ML-DFT-HSE06 predicts that HfSnS [P4/nmm, #129] has a predicted VBM–CBM gap of 0.00 eV.
ML-QSGW gives AuGeAgS [I212121, #24] a predicted VBM–CBM gap of 0.73 eV.
ML-DFT-HSE06 gives Ag3RuF8 [C222, #21] a predicted VBM–CBM gap of 0.63 eV.
ML-DFT-HSE06 gives NaScTi2O6 [C2/c, #15] a predicted VBM–CBM gap of 5.59 eV.
ML-DD-RSH-CAM with spin-orbit coupling predicts that K4Ca6Te2S9 [Pca21, #29] has a predicted VBM–CBM gap of 1.98 eV.
ML-DFT-HSE06 predicts that Hg2SiS4 [I-42m, #121] has a predicted VBM–CBM gap of 2.22 eV.
ML-DFT-HSE06 predicts that Ca2YRuO6 [P21/c, #14] has a predicted VBM–CBM gap of 2.46 eV.
ML-DFT-HSE06 gives AsHF4 [Pbcm, #57] a predicted VBM–CBM gap of 7.56 eV.
ML-DFT-HSE06 gives TlGaSe3 [P21/c, #14] a predicted VBM–CBM gap of 2.00 eV.
ML-DFT-HSE06 gives trineptunium octoxide [Cmmm, #65] a predicted VBM–CBM gap of 2.26 eV.
ML-DFT-HSE06 gives AgMgScSe3 [I-42d, #122] a predicted VBM–CBM gap of 2.56 eV.
ML-GW (G₀W₀@r2SCAN) gives Zn3Bi2S8 [P63/m] a predicted VBM–CBM gap of 1.86 eV.
ML-DFT-HSE06 gives MgCdZn2As4 [P21] a predicted VBM–CBM gap of 0.95 eV.
ML-DFT-HSE06 gives Hf6Mn2Cu5Te4HO30 [P1] a predicted VBM–CBM gap of 2.59 eV.
ML-DFT-HSE06 gives Fr2InTiF6 [R-3m] a predicted VBM–CBM gap of 3.01 eV.
ML-DFT-HSE06 gives Na2Ge2H6IO [C2/c] a predicted VBM–CBM gap of 4.23 eV.
ML-DFT-HSE06 predicts that Y4ZnSb3Te8 [Pmn21] has a predicted VBM–CBM gap of 0.00 eV.
ML-DFT-HSE06 gives Y2GeSe [R-3m, #166] a predicted VBM–CBM gap of 0.00 eV.
ML-DFT-HSE06 gives AgGaSiS4 [I-4, #82] a predicted VBM–CBM gap of 3.62 eV.
ML-G0W0 with spin-orbit coupling predicts that GeCl2 [I41/amd] has a predicted VBM–CBM gap of 3.66 eV.
ML-DFT-HSE06 gives NbW2Se2S4 [R3m] a predicted VBM–CBM gap of 0.00 eV.
ML-DFT-HSE06 predicts that C4H5N3 [C2/c] has a predicted VBM–CBM gap of 4.45 eV.
ML-DFT-HSE06 predicts that C18H48Ga4Sn [R3] has a predicted VBM–CBM gap of 5.34 eV.
ML-DFT-HSE06 predicts that Al4GeS3 [I4/mmm, #139] has a predicted VBM–CBM gap of 0.00 eV.
ML-DD-r2SCANH with spin-orbit coupling gives Sc3InGa6O15 [P-1, #2] a predicted VBM–CBM gap of 5.81 eV.
ML-DFT-HSE06 predicts that NiCa3 [Pm-3m, #221] has a predicted VBM–CBM gap of 0.00 eV.
ML-GW (G₀W₀@r2SCAN) predicts that YLuS3 [Pnma, #62] has a predicted VBM–CBM gap of 3.33 eV.
ML-DFT-HSE06 gives Y3AlPo6 [Cmc21, #36] a predicted VBM–CBM gap of 1.22 eV.
ML-DFT-HSE06 predicts that K3Rb3MnBr8 [R-3m, #166] has a predicted VBM–CBM gap of 4.80 eV.
ML-DFT-HSE06 gives Ac2Si2O7 [Pbca, #61] a predicted VBM–CBM gap of 6.28 eV.
ML-DD-r2SCANH with spin-orbit coupling gives Be31CoO32 [Fmm2] a predicted VBM–CBM gap of 7.33 eV.
ML-DFT-HSE06 gives CrHfTiO7 [R-3, #148] a predicted VBM–CBM gap of 3.41 eV.